Machine-learning estimates for possibly hypothetical materials.

ML-r²SCANh run on K2HI2O6Cl (Pca21) finished: predicted band gap = 4.4 eV